Machine-learning estimates, not calculations

ML-estimated r2SCAN+rVV10 gives half-Heusler YPtSb(110) covered by cubic LaTe(100) (remark: this method failed a lab check: work of separation) a work per unit area to separate the interface into two free surfaces of 1.51 J/m².